Surrogate-model predictions

According to ML-estimated r²SCAN+rVV10, Pm-3m NdCd(110) on C2/m Ni3Sn4(001) has a work of interfacial separation of 2.14 J/m².

According to ML-estimated r²SCAN+rVV10, Dy (10-11) (P6<sub>3</sub>/mmc)/SrSn (010) (Cmcm) has a work of interfacial separation of 1.11 J/m².

According to ML-estimated r²SCAN+rVV10, GeTe (111) (Fm-3m)/Cu<sub>2</sub>MgSiS<sub>4</sub> (010) (Pmn2<sub>1</sub>) has a work of interfacial separation of 0.37 J/m².

At the ML-estimated r²SCAN+rVV10 level, Be (0001) (P6<sub>3</sub>/mmc)/TiSi<sub>2</sub> (111) (Fddd) shows a work of interfacial separation of 1.95 J/m².

According to ML-estimated r²SCAN+rVV10, Ni<sub>3</sub>B (010) (Pnma)/MoO<sub>2</sub> (100) (P4<sub>2</sub>/mnm) has a work of interfacial separation of 2.13 J/m².

At the ML-estimated r²SCAN+rVV10 level, I4/mmm Gd2BiO2(103) on I4/mcm SrS2(112) (remark: this method failed a lab check: work of separation) shows a work of interfacial separation of 1.25 J/m².

At the ML-estimated r²SCAN+rVV10 level, Cu<sub>3</sub>NbSe<sub>4</sub> (100) (P-43m)/MgSe (100) (Fm-3m) shows a work of interfacial separation of 0.82 J/m².

At the ML-estimated r²SCAN+rVV10 level, AcH<sub>2</sub> (111) (Fm-3m)/TiB<sub>2</sub> (10-12) (P6/mmm) shows a work of interfacial separation of 1.89 J/m².